Machine-learning estimates, not calculations

formula & method & remark & work of separation (WoS) [J/m^2] \\
\hline
Si3N4(10-10) [P31c]/ScF3(110) [Pm-3m] & surrogate r²SCAN+rVV10 & - & 2.3 \\
SiSe2(010) [Ibam]/KCl(110) [Fm-3m] & surrogate r²SCAN+rVV10 & - & 0.2 \\
Li(110) [Im-3m]/Si3N4(10-10) [P31c] & surrogate r²SCAN+rVV10 & this method failed a lab check: work of separation & 2.7 \\
NbP(101) [I41md]/Fe(111) [Im-3m] & surrogate r²SCAN+rVV10 & - & 4 \\
VTc(111) [Pm-3m]/Sb2Te2Se(0001) [R-3m] & surrogate r²SCAN+rVV10 & this method failed a lab check: work of separation & 2.3 \\
P6222 CrSi2(10-10) on F-43m ZnTe(110) & surrogate r²SCAN+rVV10 & - & 1.6 \\
ZrB2(10-11) [P6/mmm]/Dy2O3(110) [Ia-3] & surrogate r²SCAN+rVV10 & this method failed a lab check: work of separation & 1.8 \\
TmIn3(100) [Pm-3m]/TbZn(100) [Pm-3m] & surrogate r²SCAN+rVV10 & - & 2.4 \\
Ru(10-10) [P63/mmc]/PrMg(110) [Pm-3m] & surrogate r²SCAN+rVV10 & - & 3.8 \\
CdTe(110) [F-43m]/CaSnO3(100) [Pnma] & surrogate r²SCAN+rVV10 & - & 0.5 \\
ZrRh3(100) [Pm-3m]/ZrB2(11-20) [P6/mmm] & surrogate r²SCAN+rVV10 & - & 4.9 \\
KN3(001) [I4/mcm]/CuPN2(101) [I-42d] & surrogate r²SCAN+rVV10 & - & 0.7 \\
Ti5Si3(0001) [P63/mcm]/CaI2(0001) [P-3m1] & surrogate r²SCAN+rVV10 & this method failed a lab check: work of separation & 0.5 \\
ZrB2(10-11) [P6/mmm]/BaAu2P4(001) [Fddd] & surrogate r²SCAN+rVV10 & this method failed a lab check: work of separation & 2.3 \\
HfO2(100) [P42/nmc]/RbErO2(10-14) [R-3m] & surrogate r²SCAN+rVV10 & - & 1.6 \\
Zr2Ni(110) [I4/mcm]/YZn(100) [Pm-3m] & surrogate r²SCAN+rVV10 & - & 3.1 \\
Ta(100) [Im-3m]/CaSc2O4(100) [Pnma] & surrogate r²SCAN+rVV10 & this method failed a lab check: work of separation & 1.6 \\
PrHg(110) [Pm-3m]/HfTe2(0001) [P-3m1] & surrogate r²SCAN+rVV10 & - & 1 \\
BaZnO2(0001) [P3121]/PbF2(110) [Fm-3m] & surrogate r²SCAN+rVV10 & - & 0.8 \\
P21/m PbTi3O7(001) on P21/c BaO2H2(001) & surrogate r²SCAN+rVV10 & - & 1.6 \\
Tb(10-11) [P63/mmc]/FeNi(100) [P4/mmm] & surrogate r²SCAN+rVV10 & - & 3.9 \\
Ti2N(111) [P42/mnm]/Pd(110) [Fm-3m] & surrogate r²SCAN+rVV10 & - & 4.9 \\
Pt2Ge(10-10) [P-62m]/Ir(100) [Fm-3m] & surrogate r²SCAN+rVV10 & - & 4.3 \\
Immm Nb3B4(001) on Pnma YF3(010) & surrogate r²SCAN+rVV10 & this method failed a lab check: work of separation & 0.9 \\